Neural-network predictions for possibly hypothetical materials (not first-principles results):

We ran ML-DFT (r2SCAN) on the (-111) face of Ni<sub>3</sub>V<sub>2</sub>O<sub>6</sub> (P-1, #2) and found that its surface energy γ is 1.14 J m-2.
When the (001) face of Ac<sub>2</sub>Te<sub>3</sub> (Fddd, #70) is calculated with ML-r2SCAN+rVV10, the surface energy γ is 0.48 J m-2.
We ran ML-DFT (LDA) on the (103) face of Sc<sub>2</sub>PdGa<sub>9</sub> (P4/mmm, #123) and found that its surface energy γ is 1.02 J m-2.
When the (101) face of Tb(SH)S (P2<sub>1</sub>/m, #11) is calculated with ML-r2SCAN+rVV10, the surface energy γ is 0.50 J m-2.
When the (110) face of B<sub>32</sub>Sb<sub>16</sub>AsP<sub>15</sub> (I-4, #82) is calculated with ML-DFT (r2SCAN), the surface energy γ is 1.47 J m-2.
We ran ML-DFT (r2SCAN) on the (0001) face of FeLi<sub>3</sub>Ni<sub>3</sub>B<sub>3</sub> (P6<sub>3</sub>mc, #186) and found that its surface energy γ is 1.09 J m-2.
We ran ML-DFT (r2SCAN) on the (010) surface of Ba3MgAu5 (Pmmn) and found that its surface energy γ is 0.57 J m-2.
When the (110) face of Zr<sub>2</sub>Ru (Fm-3m, #225) is calculated with ML-r2SCAN+rVV10, the surface energy γ is 1.89 J m-2.